Surrogate-model predictions

Formula; Space group; System; Functional; Remark; Result
β-silicon nitride; -; substitutional La on the Si site complexed with substitutional B on the Si site; surrogate HSE06 hybrid DFT; -; binding energy (positive if they attract) (between neutral defects) 1.6 eV
beta-Ga2O3; C2/m; Fe on Ga's site next to Si on Ga's site; surrogate HSE06 hybrid DFT; shallow levels aren't counted; transition level below conduction band (+1/0) 0.84 eV
4H-silicon carbide; -; vanadium interstitial complexed with substitutional Cl on the Si site; ML-HSE06 hybrid DFT; -; binding energy (positive if they attract) (Cl_Si(+2) + vanadium_i(+2) → Cl_Si–vanadium_i(+4)) -0.72 eV
rutile germanium dioxide; P42/mnm, tetragonal; Na interstitial complexed with a vacant O site; ML-predicted HSE06 hybrid DFT; -; binding energy (positive if they attract) (v_O(0) + Na_i(+1) → v_O–Na_i(+1)) 0.69 eV
α-quartz silica; P3221, trigonal; Li interstitial complexed with substitutional Ca on the Si site; surrogate HSE06 hybrid DFT; shallow levels aren't counted; transition level above valence band (0/-1) 2.15 eV
carbon; Fd-3m, cubic; Be interstitial complexed with P at a substitutional site; estimated HSE06 hybrid DFT; shallow levels aren't counted; transition level above valence band (+2/+1) 1.99 eV
bixbyite indium oxide; -; vacant In site complexed with substitutional Ca on the In site; surrogate HSE06 hybrid DFT; shallow levels aren't counted; transition level below conduction band (+1/0) 1.62 eV
α-alumina; -; F interstitial complexed with substitutional N on the O site; estimated HSE06 hybrid DFT; -; binding energy (positive if they attract) (N_O(0) + F_i(-1) → N_O–F_i(-1)) 0.37 eV
α-gallium nitride; -; Li interstitial complexed with a Li interstitial; ML-HSE06 hybrid DFT; -; binding energy (positive if they attract) (between neutral defects) -0.29 eV
zinc blende Si0.5Ge0.5; F-43m, cubic; Li interstitial complexed with substitutional Cr on the Si site, an ordered alloy; ML-estimated HSE06 hybrid DFT; -; binding energy (positive if they attract) (Cr_Si(0) + Li_i(+1) → Cr_Si–Li_i(+1)) 0.28 eV
monoclinic hafnium oxide; -; H interstitial complexed with substitutional Ag on the Hf site; ML-estimated HSE06 hybrid DFT; -; binding energy (positive if they attract) (Ag_Hf(-3) + H_i(+1) → Ag_Hf–H_i(-2)) 1.46 eV
monoclinic ZrO2; P21/c; Y on Zr's site next to interstitial Ni; ML-HSE06 hybrid DFT; shallow levels aren't counted; transition level above valence band (+1/0) 2.39 eV
Y2O3; Ia-3; Ge migration by the interstitial mechanism, bixbyite, charge +2; surrogate r2SCAN meta-GGA; -; migration barrier 1.52 eV
zinc blende boron arsenide; -; substitutional Y on the B site complexed with substitutional Li on the B site; ML-predicted HSE06 hybrid DFT; -; binding energy (positive if they attract) (Li_B(-2) + Y_B(0) → Li_B–Y_B(-2)) 0.21 eV
diamond cubic silicon; Fd-3m, cubic; Fe interstitial complexed with Ta at a substitutional site; estimated HSE06 hybrid DFT; -; binding energy (positive if they attract) (Ta_Si(+1) + Fe_i(+1) → Ta_Si–Fe_i(+2)) -0.1 eV
sphalerite (zinc sulfide); -; substitutional Na on the Zn site complexed with substitutional Mg on the Zn site; ML-HSE06 hybrid DFT; shallow levels aren't counted; transition level above valence band (0/-1) 0.08 eV
wurtzite zinc oxide; P63mc, hexagonal; Zn antisite on the O site complexed with substitutional Ga on the Zn site; ML-HSE06 hybrid DFT; shallow levels aren't counted; transition level above valence band (+3/+2) 1.19 eV
2H-aluminum nitride; -; substitutional Sn on the Al site complexed with substitutional P on the N site; ML-estimated HSE06 hybrid DFT; shallow levels aren't counted; transition level above valence band (+2/+1) 0.24 eV
germanium; Fd-3m, cubic; vacancy-assisted diffusion of substitutional Re on Ge sites, diamond-cubic, charge state -1; ML-predicted r2SCAN meta-GGA; -; migration barrier 1.68 eV
sphalerite-type cadmium telluride; -; substitutional Br on the Te site complexed with substitutional Br on the Te site; estimated HSE06 hybrid DFT; -; binding energy (positive if they attract) (between neutral defects) -0.04 eV
A-type lanthanum oxide; -; substitutional Se on the O site complexed with substitutional C on the O site; estimated HSE06 hybrid DFT; -; binding energy (positive if they attract) (C_O(+6) + Se_O(+2) → C_O–Se_O(+8)) -0.68 eV
2H-molybdenum disulfide; P63/mmc, hexagonal; substitutional Ti on the Mo site complexed with substitutional Sr on the Mo site; surrogate HSE06 hybrid DFT; shallow levels aren't counted; transition level above valence band (-1/-2) 0.78 eV
ordered Hf0.5Zr0.5O2; Pc, monoclinic; C interstitial complexed with substitutional Ta on the Hf site, an ordered alloy; ML-estimated HSE06 hybrid DFT; -; binding energy (positive if they attract) (Fermi level at mid-gap) -0.14 eV
zinc blende gallium phosphide; F-43m, cubic; Fe interstitial complexed with substitutional In on the Ga site; ML-estimated HSE06 hybrid DFT; -; binding energy (positive if they attract) (In_Ga(0) + Fe_i(0) → In_Ga–Fe_i(0)) 0.06 eV